1. Co–Nb–B glass (78 at.% Co, 3 at.% Nb and 19 at.% B): ML-r2SCAN (remark: a learned potential made the glass) formation energy 0.03 eV/atom
2. Ge–Sb–Se glass (47 at.% Ge, 21 at.% Sb and 32 at.% Se): ML-r2SCAN+rVV10 (remark: a learned potential made the glass) formation energy 0.00 eV/atom
3. amorphous Fe76La16B8 oxynitride with 39% N: ML-r2SCAN+rVV10 (remark: a learned potential made the glass) formation energy -1.57 eV/atom
4. W-B-O-N glass (cation ratio W:B = 85:15, N/(N+O) = 0.09): ML-r2SCAN+rVV10 (remark: a learned potential made the glass) formation energy -2.16 eV/atom
5. In–Ga–Te glass (7 at.% In, 6 at.% Ga and 87 at.% Te): ML-r2SCAN+rVV10 (remark: a learned potential made the glass) formation energy -0.01 eV/atom
6. SiBGeOx glass (Si:B:Ge = 62:32:6): ML-r2SCAN+rVV10 (remark: a learned potential made the glass) formation energy -2.77 eV/atom
7. Fe–Ni–Si glass (57 at.% Fe, 35 at.% Ni and 8 at.% Si): ML-r2SCAN (remark: a learned potential made the glass) formation energy -0.02 eV/atom
8. Ge–Si–Se–S glass (22 at.% Ge, 30 at.% Si, 25 at.% Se and 23 at.% S): ML-r2SCAN+rVV10 (remark: a learned potential made the glass) formation energy -0.25 eV/atom
9. ZnInTe glass (atomic ratio Zn:In:Te = 20:10:70): ML-r2SCAN+rVV10 (remark: a learned potential made the glass) formation energy -0.19 eV/atom
10. tungsten trioxide glass: ML-r2SCAN+rVV10 (remark: a learned potential made the glass) formation energy -2.20 eV/atom
11. HfBaSiZnOx glass (Hf:Ba:Si:Zn = 53:22:15:10): ML-r2SCAN+rVV10 (remark: a learned potential made the glass) formation energy -3.38 eV/atom
12. TaBiHfZrOx glass (Ta:Bi:Hf:Zr = 36:35:21:8): ML-r2SCAN+rVV10 (remark: a learned potential made the glass) formation energy -2.74 eV/atom